Crystal & Space group & Case & Functional & Result \\
\hline
YInS$_2$ & R3m & - & ML-r2SCAN+rVV10 & formation energy per atom -1.6 eV/atom \\
Pr2GeO5 & Pnma & (210) surface & ML-RPBE & ΔE_H (RPBE) 0.8 eV \\